Estimates only: a machine-learned model predicted what each named method would give, and no value below is a calculation or measurement. Some random noise has been added.

With the ML-predicted HSE06 functional, the neutral binding energy (referenced to the two isolated neutral defects, positive if pairing is favoured) for Ca on a host lattice site immediately neighbouring the Zn_Ge substitutional defect in Ge works out to 1.3 eV.
The ML-predicted r2SCAN value of the solute segregation energy (energy with the dopant at its preferred interface site less that with it in the semiconductor) for CaAl2 (relaxed from COD 1010450) on Si(111) with one Sc atom in an interstitial position at the interface (remark: an idealized interface) is -0.3 eV.
The ML-predicted HSE06 functional places the total neutral-cluster binding energy for the AsB3V cluster in Ge at 1.9 eV.
Modelling BaO(001) (rock salt structure) covered first with F at 6.6 atoms per nm² and then with Co(0001) (remark: not checked against measurements) with ML-predicted r2SCAN, one finds that the relaxed interfacial work of separation is 1.19 J/m².
The ML-predicted HSE06 result for the binding energy (energy released when two neutral defects form a neutral pair) of zinc-blende InP with the B_i defect sitting right next to the V_In defect is about 4.8 eV.
ML-predicted r2SCAN | the Al3Sc(111)/Al-ended 211 MAX-type V2AlC(0001) stack with N at a coverage of 3/4 ML between the layers (remark: not checked against measurements) | work of separation after relaxation | 1.9 J/m2
Applied to the Cd/Ge(001) heterointerface hosting a single Au interstitial (remark: an idealized interface), ML-predicted r2SCAN gives the segregation energy (dopant energy at the best interface site minus that inside the semiconductor) as about -2.8 eV.
ML-predicted r2SCAN | the Os/Si(110) interface with the Sb-on-Si substitution (remark: an idealized interface) | segregation energy (minimum dopant energy over interface sites minus its energy within the semiconductor) | about -0.66 eV
For an interface between Sb and Si(111) containing the N_i defect (remark: an idealized interface), the ML-predicted r2SCAN dopant segregation energy is -1.1 eV.
Turning to the N_i defect immediately neighbouring a single N atom replacing Si in SiGe, ordered as zinc blende (the real alloy is random) (remark: all defects neutral), the ML-predicted HSE06 pair binding energy amounts to 1.9 eV.
